Rough figures, taken from calculations and perturbed at random.

Approximate DFT (r2SCAN) W_sep (unrelaxed) for a Sr3Hf/a-SiO2 gate stack (remark: a learned potential made the glass): about 3.23 J m⁻².
For Ba2ZnO3(010) with a TaN(10-10) [P-62m] overlayer (remark: this method failed a lab check: work of separation), the work of separation at the approximate r²SCAN+rVV10 level of theory is about 2.06 J m⁻².
The value we adopt for the approximate HSE06 with spin–orbit coupling change in electron barrier height (ΔΦB,n) of the B-doped a-Ti0.50Ge0.50/Ge contact (sample 1, dopant on Ge site 2 in plane 2, with 4 Ge neighbors) is 0.21 eV.
For a Mg(Al)-Ga(Al) pair in alpha-Al2O3 (R-3c, rhombohedral), the ε(0/1-) − Ev at the approximate hybrid DFT (HSE06) level of theory is 0.66 eV.
For reference, the approximate r²SCAN+rVV10 with HSE06 band edges CBO (K2PtCl4 − AgScO2) for P4/mmm K2PtCl4(111) on R-3m AgScO2(01-12) is -0.39 eV.
